These calculated values have been blurred a little, so none is exact

Interstitial H next to interstitial H in 3C-SiC was studied in approximate HSE06, where its complex binding energy with E_F at mid-gap equals -0.16 eV.
The Cl_O-Ti_Ga pair in beta-Ga2O3 was studied in approximate HSE06, where its neutral-state association energy equals -0.43 eV.
A nearest-neighbor pair of substitutional N on the O sublattice and Al at a Ge site in rutile GeO2 (P42/mnm) was studied in approximate HSE06 (remark: Al_Ge–N_O(+3) has rearranged away from the named sites; the host may rearrange around N_O(+4)), where its binding energy (positive if they attract) (Al_Ge(-1) + N_O(+4) → Al_Ge–N_O(+3)) equals 2.66 eV.
A N_O substitution paired with Zr substituting for Si in α-quartz SiO2 was studied in approximate HSE06, where its binding energy (positive if they attract) (Fermi level at the valence band's top) equals 1.72 eV.
A complex of La on the Hf site and Y replacing a Hf atom in Hf0.5Zr0.5O2 in hafnia's polar orthorhombic form, with Hf and Zr in alternate (001) planes was studied in approximate HSE06, where its binding energy with pair and constituents neutral equals 1.15 eV.
Within approximate HSE06, the Zn_Sn substitutional defect as a nearest neighbour of Zn substituting for Sn in rutile SnO2 (P42/mnm) (remark: the host may rearrange around Zn_Sn–Zn_Sn(+2)) is found to have a stabilization energy of the pair in Zn_Sn(+1) + Zn_Sn(+1) → Zn_Sn–Zn_Sn(+2) of 1.07 eV.
Within approximate HSE06, strontium at a hafnium site beside a Sc_Hf substitution in polar orthorhombic HfO2 is found to have a binding energy for all-neutral constituents of 0.41 eV.
Si replacing a La atom paired with a La vacancy in hexagonal La2O3 was studied in approximate HSE06 (remark: the host may rearrange around Si_La–v_La(+1); Si_La–v_La can rearrange into a lower defect; the host may rearrange around v_La(0)), where its pair binding energy (Si_La(+1) + v_La(0) → Si_La–v_La(+1)) equals 0.81 eV.
F on O's site next to a vacancy of Y in bixbyite Y2O3 was studied in approximate HSE06 (remark: the host may rearrange around F_O–v_Y(+1)), where its charge-conserving binding energy for F_O(+1) + v_Y(0) → F_O–v_Y(+1) equals 0.89 eV.
The nearest-neighbour pair of a single Al vacancy and a single B atom replacing Al in wurtzite AlN (P63mc) was studied in approximate HSE06 (remark: B_Al–v_Al can rearrange into a lower defect; v_Al can rearrange into a lower defect), where its binding energy (positive if they attract) (B_Al(0) + v_Al(-2) → B_Al–v_Al(-2)) equals 0.53 eV.
A complex of interstitial O and interstitial O in α-Al2O3 was studied in approximate HSE06 (remark: O_i–O_i(-4) may not be converged), where its Fermi-level-dependent binding energy at the conduction band's bottom equals 0.64 eV.
Au on Si's site next to interstitial F in diamond cubic Si (Fd-3m) was studied in approximate HSE06, where its complex binding energy with E_F at the conduction band's bottom equals 0.54 eV.
Within approximate HSE06, a complex of a Ge_In substitution and substitutional N on the O sublattice in cubic In2O3 (remark: the host may rearrange around Ge_In–N_O(+5); Ge_In–N_O(+5) may not be converged) is found to have a stabilization energy of the pair in Ge_In(+1) + N_O(+4) → Ge_In–N_O(+5) of -1.18 eV.
A single O atom replacing F next to the H_i defect in fluorite CaF2 was studied in approximate HSE06, where its fixed-charge binding energy for O_F(-1) + H_i(+1) → O_F–H_i(0) equals 2.87 eV.
Within approximate HSE06, Zn on the Ga sublattice and Cu occupying one Ga site side by side in zinc-blende GaAs (F-43m) is found to have a binding energy (attraction positive) for Cu_Ga(0) + Zn_Ga(-1) + h⁺ → Cu_Ga–Zn_Ga(0) of 0.11 eV.
A single P atom replacing Si and a single P atom replacing Si on neighbouring sites in zinc-blende SiGe (F-43m) (an ordered alloy) was studied in approximate HSE06 (remark: P_Si–P_Si(+2) can rearrange into a lower defect; P_Si–P_Si can rearrange into a lower defect; P_Si(+1) can rearrange into a lower defect), where its binding energy at E_F = the valence band's top equals 0.05 eV.